Surrogate-model predictions

A nitrogen interstitial neighboring a nickel interstitial in monoclinic hafnia was studied in estimated hybrid DFT (HSE06), where its binding energy (positive if they attract) (between neutral defects) equals 1.73 eV.